t-ZrO2(101) grown on AlAs(110) by ML-r2SCAN+rVV10 => interfacial dipole shift -1.1 eV
MgF2(100) grown on SrCaGe(100) by ML-r2SCAN+rVV10 => interfacial dipole shift 1.0 eV
Pr2O2Se(0001) grown on Sr3P4(110) by ML-r2SCAN+rVV10 => interfacial dipole shift -0.1 eV
BaAu2P4(001) grown on ilmenite-type CaSnO3(0001) by ML-r2SCAN+rVV10 => interfacial dipole shift 2.5 eV
Im-3m Ta(110) on P-1 Te3SeO8(001) by ML-r2SCAN+rVV10 => interfacial dipole shift 0.2 eV
SrSe(100) grown on Nd2O2Te(103) by ML-r2SCAN+rVV10 => interfacial dipole shift -0.4 eV
Sr2B2O5(100) grown on MgSe(100), fit 2 by ML-r2SCAN+rVV10 => interfacial dipole shift -2.2 eV
BiFeO3(11-20) grown on SrO(100) by ML-r2SCAN+rVV10 => interfacial dipole shift 2.2 eV
TbZn(110) grown on As2Te3(100) by ML-r2SCAN+rVV10 => interfacial dipole shift -0.8 eV
Au(110) grown on BaZnOS(110), fit 3 by ML-r2SCAN+rVV10 => interfacial dipole shift 0.7 eV
RbDyS2(0001) grown on SrGa2Te4(010) by ML-r2SCAN+rVV10 => interfacial dipole shift -2.3 eV
ZnGa2O4(100) grown on ZnSe(110) by ML-r2SCAN+rVV10 => interfacial dipole shift 0.3 eV
KLaTe2(0001) grown on CaF2(110) by ML-r2SCAN+rVV10 => interfacial dipole shift -1.0 eV
C2/m Al2O3(100) on Pm-3m CsHgF3(100) by ML-r2SCAN+rVV10 => interfacial dipole shift 1.0 eV
NbB(001) grown on FeP2(010), fit 3 by ML-r2SCAN+rVV10 => interfacial dipole shift -1.8 eV
Pnnm RuSb2(110) on F-43m ZnS(110) by ML-r2SCAN+rVV10 => interfacial dipole shift -0.6 eV